At the ML-r2SCAN meta-GGA level, HfSc2As (Cmcm) shows an elastic stiffness constant C$_{11}$ of 174 GPa. At the ML-r2SCAN meta-GGA level, Ca$_2$La$_8$Al$_{18}$Ga$_2$Cu$_3$N$_3$ (#1) shows an elastic stiffness constant C$_{11}$ of 145 GPa. At the ML-r²SCAN+rVV10 level, DyPS4 (P2_1/c) shows an elastic stiffness constant C$_{11}$ of 60 GPa. At the ML-r²SCAN+U level, Cr$_2$SnTeO$_8$ (#65) shows an elastic stiffness constant C$_{11}$ of 483 GPa. At the ML-r2SCAN meta-GGA level, YMg$_3$Ni$_2$ (#12) shows an elastic stiffness constant C$_{11}$ of 98 GPa. According to ML-r2SCAN meta-GGA, ErAu3Ir7 (R-3c) has an elastic stiffness constant C$_{11}$ of 388 GPa. According to ML-r2SCAN meta-GGA, HP-rubidium triborate has an elastic stiffness constant C$_{11}$ of 123 GPa. At the ML-r2SCAN meta-GGA level, CaCo$_8$P$_2$ (#12) shows an elastic stiffness constant C$_{11}$ of 246 GPa. At the ML-r2SCAN meta-GGA level, Sr$_2$MgIr$_4$Al$_3$ (#115) shows an elastic stiffness constant C$_{11}$ of 173 GPa. According to ML-r2SCAN meta-GGA, WTa$_5$Al$_2$ (#139) has an elastic stiffness constant C$_{11}$ of 298 GPa. At the ML-r2SCAN meta-GGA level, zirconium tungstate (#164) shows an elastic stiffness constant C$_{11}$ of 98 GPa. According to ML-r2SCAN meta-GGA, Sr$_3$Ni$_2$O$_6$ (#139) has an elastic stiffness constant C$_{11}$ of 200 GPa. At the ML-r2SCAN meta-GGA level, BaCo$_2$Ga$_9$ (#191) shows an elastic stiffness constant C$_{11}$ of 164 GPa. According to ML-r²SCAN+rVV10, TeYSb4 (Pm) has an elastic stiffness constant C$_{11}$ of 78 GPa. According to ML-r2SCAN meta-GGA, Ga$_7$Sn$_3$N$_2$ (#119) has an elastic stiffness constant C$_{11}$ of 116 GPa. According to ML-r²SCAN+rVV10, radium oxide (#186) has an elastic stiffness constant C$_{11}$ of 82 GPa. At the ML-r2SCAN meta-GGA level, In$_4$SiPd$_7$Ru$_{12}$ (#123) shows an elastic stiffness constant C$_{11}$ of 327 GPa. At the ML-r²SCAN+U level, Bi$_3$FeGe$_4$O$_{14}$ (#166) shows an elastic stiffness constant C$_{11}$ of 336 GPa. According to ML-r2SCAN meta-GGA, Ga$_3$Bi$_3$N$_2$O$_6$ (#5) has an elastic stiffness constant C$_{11}$ of 113 GPa. According to ML-r2SCAN meta-GGA, CuPd$_2$Au$_6$ (#12) has an elastic stiffness constant C$_{11}$ of 204 GPa. At the ML-r2SCAN meta-GGA level, MnRuZn2 (I4/mmm) shows an elastic stiffness constant C$_{11}$ of 188 GPa. At the ML-r2SCAN meta-GGA level, ordered SiMg$_{0.2}$Zn$_{0.8}$ (#123) shows an elastic stiffness constant C$_{11}$ of 131 GPa. According to ML-r2SCAN meta-GGA, Mg$_9$Cd$_3$Fe$_4$B$_{28}$ (#156) has an elastic stiffness constant C$_{11}$ of 426 GPa. According to ML-r²SCAN+rVV10, B$_{16}$H$_{12}$CuN$_8$ (#15) has an elastic stiffness constant C$_{11}$ of 81 GPa. At the ML-r2SCAN meta-GGA level, Mg$_4$NiAg (#123) shows an elastic stiffness constant C$_{11}$ of 91 GPa. At the ML-r²SCAN+rVV10 level, C$_6$H$_6$N$_2$O$_4$Se (#4) shows an elastic stiffness constant C$_{11}$ of 26 GPa. According to ML-r2SCAN meta-GGA, CrAu$_4$Rh$_3$ (#166) has an elastic stiffness constant C$_{11}$ of 269 GPa. According to ML-r2SCAN meta-GGA, NaLiRh$_2$O$_4$ (#194) has an elastic stiffness constant C$_{11}$ of 309 GPa. At the ML-r2SCAN meta-GGA level, LaRhPtGa2 (P4/nmm) shows an elastic stiffness constant C$_{11}$ of 174 GPa. According to ML-r2SCAN meta-GGA, Y5Co2Ge (I4/mcm) has an elastic stiffness constant C$_{11}$ of 93 GPa. At the ML-r2SCAN meta-GGA level, AgZr$_2$Fe$_9$ (#123) shows an elastic stiffness constant C$_{11}$ of 188 GPa. At the ML-r2SCAN meta-GGA level, Hf$_3$Ge$_2$ (#127) shows an elastic stiffness constant C$_{11}$ of 276 GPa.